Surrogate-model predictions

estimated r2SCAN gives the +4 state of Ti_int in ZnSe (space group F-43m) (zinc-blende) a migration barrier of 1.73 eV.